Estimates, from a fitted model

Working with LiSiSeN? Remember its ML-estimated highest phonon frequency ω_max is 942 cm-1.
entry: Hg<sub>3</sub>Te<sub>0.9</sub>Mo<sub>0.1</sub>O<sub>6</sub> | ML-estimated band gap | 2.66 eV
The room-temperature ML-estimated lattice constant c of hexagonal Zr<sub>2</sub>TlGa [P6<sub>3</sub>/mmc, No. 194] comes to 9.91 Angstrom.
The room-temperature ML-estimated volume per atom in Cu2Sc2Ge4S13 is 20.3 Å³.